WIr3 on H-terminated diamond(110) was studied in ML-r2SCAN with HSE06 band edges (remark: this method failed a lab check), where its n-type Schottky barrier equals 4.9 eV.

Within ML-r2SCAN, Cd2MnSiSe2S2 (space group Pc) (temperature: 300) is found to have an average lattice thermal conductivity κ$_{L}$ at 300 K without isotope scattering (Boltzmann transport equation, r2SCAN) of 2.6 W/m·K.

Within ML-r2SCAN+rVV10, SrHfSe$_{3}$ (space group Pnma) (at T = 300 K) is found to have a k$_{L}$ (no isotope scattering) of 1.7 W/m·K.

Within ML-HSE06, K$_{3}$CuSn$_{4}$ (space group Pmmn) is found to have a predicted VBM–CBM gap of 0.9 eV.

An antimony-on-indium antisite (SbIn) in ordered InSb$_{0.5}$P$_{0.5}$ (space group P$\bar{4}$m2) was studied in ML-r2SCAN with HSE06 band edges (remark: further charges may be stable), where its trap level E$_{t}$ − E$_{v}$ (0/+) equals 0.4 eV.

Within ML-r2SCAN, Li₂SrSiTe₄ (space group I4̄2m) (remark: without LO-TO splitting) is found to have a highest optical phonon frequency at Γ of 372 cm⁻¹.

Within an ML model of the study of adsorption in HSE06 (starting from r2SCAN's structures), the (010) MnAlB surface (space group Fdd2) is found to have a ΔE_N* (HSE06) of -1.2 eV.

Within ML-r2SCAN, the (10$\bar{1}$) Ca$_{3}$Ge$_{2}$P$_{4}$ surface (space group P2$_{1}$/c) (from the bulk band edges) is found to have a valence band maximum below the vacuum level of 4.3 eV.

Sr$_{6}$PN$_{2}$F$_{3}$ (space group C2/m) was studied in ML-r2SCAN+rVV10, where its electron band mass equals 0.4 m_e.

Within ML-r2SCAN, Ba$_{3}$Ta$_{4}$NO$_{6}$ (space group I$\bar{4}$3m) is found to have a ρ(300 K) of 55 μΩ-cm.

Within ML-r2SCAN, the (111) ordered Ga$_{0.5}$Al$_{0.5}$I$_{2}$ surface (space group Pnna) is found to have a valence band maximum below the vacuum level of 6.2 eV.

Within ML-r2SCAN, the interface between Au$_{2}$Ga and ZnS (001) is found to have an interface energy of 0.5 J m⁻².

Within ML-HSE06 + spin-orbit coupling, the interface of Zn$_{0.125}$Cd$_{0.875}$Se$_{0.875}$Te$_{0.125}$ with Hg$_{0.1875}$Zn$_{0.8125}$Se$_{0.875}$Te$_{0.125}$, coherently strained to (110)-oriented GaSb (remark: this method failed a lab check) is found to have a ΔE$_{v}$ (first layer relative to the second layer) of -0.2 eV.

The (01-18) surface of Y2Se (space group R-3m) was studied in ML-r2SCAN, where its surface energy per unit area equals 0.8 J m⁻².

Ag2Pb2O3 (space group I4/mmm) was studied in ML-r2SCAN+rVV10, where its shear modulus equals 15 GPa.

Cu$_{3}$Au (111) bonded to orthorhombic perovskite-type LaScO$_{3}$ (100) was studied in ML-r2SCAN+rVV10 (remark: this method failed a lab check), where its separation work equals 1.1 J m⁻².

Within ML-r2SCAN, a-(TiO$_{2}$)$_{0.438}$(GeO$_{2}$)$_{0.438}$(La$_{2}$O$_{3}$)$_{0.124}$ (remark: a learned potential made the glass) is found to have a static relative permittivity ε$_{r}$ of 17.

Within ML-r2SCAN, (C,Y)O$_{x}$-inserted amorphous SiO$_{2}$/HfO$_{2}$ (inserted cations: 75% C, 25% Y) (remark: a learned potential made the glass; this method failed a lab check; the HfO2 is largely crystalline) is found to have a ΔV$_{th}$ of -0.50 V.

ordered In$_{0.25}$Al$_{0.75}$OCl (space group Amm2) was studied in ML-r2SCAN+rVV10, where its hole eff. mass equals 2.7 m_e.

SrPt$_{2}$Bi$_{2}$ (space group P2$_{1}$/m) was studied in ML-r2SCAN, where its ω$_{p}$ equals 3.8 eV.

Li3Ca6Hf6Ga9C10 (space group P63/mmc) was studied in ML-r2SCAN, quasi-harmonic to first order, where its mean linear thermal expansion coefficient at 300 K from r2SCAN equals 11 ×10⁻⁶ K⁻¹.

Within an ML model of a learned potential, a-(TiO$_{2}$)$_{0.817}$(Ta$_{2}$O$_{5}$)$_{0.183}$ is found to have a mass per unit volume of 5.2 g/cc.

CdH$_{2}$SCl$_{2}$ (space group Cmc2$_{1}$) was studied in ML-r2SCAN+rVV10, where its electron band mass equals 0.4 m_e.

Within ML-r2SCAN and HSE06, Na2Ni3C4O12 (space group P-1) is found to have a static ε$_{r}$ of 7.